Surrogate-model predictions

I41/amd Sn(100) on Pnma PdGe(011) was studied in ML-estimated r2SCAN+rVV10, where its work of separation equals 1.34 J/m².
Within ML-estimated r2SCAN+rVV10, R32 Ni3Se2(10-11) on Pm-3m BaNbO3(100) is found to have a work of separation of 1.43 J/m².
Within ML-estimated r2SCAN+rVV10, the Fe(110)–rock salt-type VN(001) interface (remark: this method has passed no lab check, and failed one on pairs that react) is found to have a work of separation of 3.23 J/m².
Within ML-estimated r2SCAN+rVV10, P6/mmm NbB2(10-11) on P4/nmm BaHI(001) (remark: this method failed a lab check: work of separation) is found to have a work of separation of 0.36 J/m².
Ti(0001) [P6$_3$/mmc] grown on NiGe(001) [Pnma] was studied in ML-estimated r2SCAN+rVV10, where its work of separation equals 3.9 J/m².
SrHg(100) [Pm-3m] grown on AgBr(100) [Fm-3m] was studied in ML-estimated r2SCAN+rVV10 (remark: this method failed a lab check: work of separation), where its work of separation equals 1.45 J/m².
the CuZn(110)–ZrO$_2$(210) (polar orthorhombic hafnia type) interface was studied in ML-estimated r2SCAN+rVV10 (remark: this method failed a lab check: a work of adhesion's change between two substrates), where its work of separation equals 0.99 J/m².
Within ML-estimated r2SCAN+rVV10, P6/mmm ScB2(10-11) on Fm-3m Th(100) is found to have a work of separation of 2.63 J/m².
P4/mmm MnPt(110) on I-42d ZnGeP2(110) was studied in ML-estimated r2SCAN+rVV10 (remark: this method failed a lab check: work of separation), where its work of separation equals 2.14 J/m².
In$_4$Sn$_3$O$_{12}$(001) [P-1] grown on Sc$_2$S$_3$(001) [Fddd] was studied in ML-estimated r2SCAN+rVV10, where its work of separation equals 1.44 J/m².
Within ML-estimated r2SCAN+rVV10, Mo$_3$Te$_4$(10-11) [R-3] grown on ZrRu(110) [Pm-3m] is found to have a work of separation of 2.18 J/m².
Within ML-estimated r2SCAN+rVV10, Fe(110) [Im-3m] grown on Sr$_2$Si(001) [Pnma] (remark: this method failed a lab check: work of separation) is found to have a work of separation of 2.08 J/m².
Within ML-estimated r2SCAN+rVV10, La(001) on Ca-ended CaZrO3(010) (orthorhombic perovskite structure) (remark: this method failed a lab check: a work of adhesion's change between two substrates) is found to have a work of separation of 1.1 J/m².
Li$_2$O(111) [Fm-3m] grown on CaO$_2$H$_2$(0001) [P-3m1] was studied in ML-estimated r2SCAN+rVV10, where its work of separation equals 0.64 J/m².
I4/mmm WSi2(101) on Fd-3m YNi2(111) was studied in ML-estimated r2SCAN+rVV10, where its work of separation equals 3.78 J/m².
Within ML-estimated r2SCAN+rVV10, CuZn(110) on HfSiO4(101) (zircon structure) (remark: this method failed a lab check: a work of adhesion's change between two substrates) is found to have a work of separation of 1.16 J/m².
Within ML-estimated r2SCAN+rVV10, MnIr(110) [P4/mmm] grown on Ti$_3$Se$_4$(10-10) [P6$_3$/m] is found to have a work of separation of 2.14 J/m².
CoSn(20-21) [P6/mmm] grown on ZnO(10-10) [P6$_3$mc] was studied in ML-estimated r2SCAN+rVV10 (remark: this method failed a lab check: work of separation), where its work of separation equals 1.24 J/m².
Within ML-estimated r2SCAN+rVV10, NbGa$_3$(101) [I4/mmm] grown on Ca(100) [Fm-3m] is found to have a work of separation of 2.19 J/m².
Within ML-estimated r2SCAN+rVV10, Fm-3m NdSe(100) on Fmmm Rb2P3(001) (remark: this method failed a lab check: work of separation) is found to have a work of separation of 0.29 J/m².
Pm-3m NbRh3(110) on Pm-3m HfIr3(100) was studied in ML-estimated r2SCAN+rVV10, where its work of separation equals 5.88 J/m².
V$_3$Sb(100) [Pm-3n] grown on CoSi(100) [P2$_1$3] was studied in ML-estimated r2SCAN+rVV10, where its work of separation equals 3.66 J/m².
GaGeTe(0001) [R-3m] grown on Mg$_3$Sb$_2$(10-11) [P-3m1] was studied in ML-estimated r2SCAN+rVV10, where its work of separation equals 0.26 J/m².
Within ML-estimated r2SCAN+rVV10, Ta$_2$N(11-2-1) [P-31m] grown on PdTe(0001) [P6$_3$/mmc] is found to have a work of separation of 3.07 J/m².